Machine-learning estimates, not calculations

GaAs in F-43m, interstitial W diffusion, zinc-blende, charge +3
functional: ML-predicted HSE06
kinetic barrier to long-range diffusion: 1.76 eV

Y3Al5O12 in Ia-3d, interstitial B, q = -1, garnet
functional: surrogate r2SCAN
migration enthalpy: 1.51 eV

rhombohedral YOF, mobile interstitial S, q = +2
functional: ML-r2SCAN
long-range migration barrier: 1.51 eV